InHf6N4 (P63/mmc) by ML-r²SCAN -> predicted bandgap energy 0.00 eV
BaSr2 (Fd-3m, No. 227) by ML-r²SCAN -> K0 10.9 GPa
amorphous Si70Al30 oxynitride with 24% N by ML-r²SCAN+rVV10 (remark: a learned potential made the glass) -> E-modulus 123 GPa
WMo2N3 (C2/m, No. 12) by ML-r²SCAN -> predicted bandgap energy 0.00 eV
Pt(100) [Fm-3m] contact on CaH2(011) [Pnma] by ML-r²SCAN+rVV10 with HSE06 band edges (remark: this method failed a lab check) -> φBn 1.35 eV
PdGeS3 (C2/m, No. 12), Cl atom occupying a S lattice site (ClS), optimal growth conditions for forming the defect by ML-r²SCAN+rVV10 with HSE06 band edges (remark: further charges may be stable) -> defect formation energy with EF halfway between the VBM and CBM 0.96 eV
a-HfO2–crystalline ScTaN2 interface by ML-r²SCAN (remark: a learned potential made the glass; this method failed a lab check) -> gate electrode EWF 3.55 eV
Zn (zinc) (Im-3m, No. 229), dilute solid solution of niobium by ML-r²SCAN -> E_sol relative to the pure solute element 0.32 eV
AuPSe4 (P-1) by ML-HSE06 -> predicted bandgap energy 1.34 eV
amorphous SiO2/HfO2 with a mixed-oxide dipole layer (75% Sr, 25% La) by ML-r²SCAN (remark: a learned potential made the glass; this method failed a lab check; the HfO2 is largely crystalline) -> change in threshold voltage -1.059 V
Zr3Si2O10 (I4_1/a, No. 88) by ML-r²SCAN -> modulus of rigidity 99 GPa
Al2O3–ZrO2–Y2O3–TiO2 glass (50.4 mol% Al2O3, 30.9 mol% ZrO2, 12.2 mol% Y2O3, 6.5 mol% TiO2) by ML-r²SCAN with HSE06's shift (remark: a learned potential made the glass; this method failed a lab check) -> predicted Tauc optical gap 4.71 eV
(201) Pr2Pt2Ag surface (P4/mbm, No. 127) by ML-r²SCAN -> E_surf 0.97 J m-2
UGeSe (I4/mmm, No. 139) by ML-r²SCAN -> free-carrier plasma frequency 2.41 eV
La4Mg2TaNbO12 (P-1) by ML-r²SCAN -> formation enthalpy -3.38 eV atom⁻¹
monolayer phosphorene supported on Y(0001) by ML-r²SCAN+rVV10 -> unrelaxed W_sep 3.87 J m-2
(110) AlGe7 surface (P-43m, No. 215) by ML-r²SCAN+rVV10 -> electron work function 4.76 eV
ZnxMg1−xTe (x = 0.9375)/InAs heterojunction (substrate: GaSb(001)) by ML-HSE06 + spin-orbit coupling (remark: this method failed a lab check) -> VBO (Zn0.9375Mg0.0625Te relative to InAs) -0.12 eV
Ca5MnIn3Te3P3S3 (Pmn2_1, No. 31) by ML-r²SCAN -> K0 49.0 GPa
ordered Sc2Te0.5Se0.5 (P2_1/m, No. 11) by ML-HSE06 -> predicted bandgap energy 0.00 eV
EuY7O12 (C2/c, No. 15) by ML-r²SCAN -> ε_inf 3.86
(001) C20H26O16Ba2 surface (P-1, No. 2), from the bulk band edges by ML-r²SCAN+rVV10 -> VBM depth below vacuum 5.86 eV
Al2O3–SiO2–Ta2O5–Y2O3 glass (41.7 mol% Al2O3, 42.5 mol% SiO2, 11 mol% Ta2O5, 4.7 mol% Y2O3) by ML-r²SCAN (remark: a learned potential made the glass) -> predicted electronic band gap taking tail states into account 4.04 eV
amorphous Zn70Al18Nb12 oxide by ML-r²SCAN+rVV10 (remark: a learned potential made the glass) -> ρ 5.04 g/cm³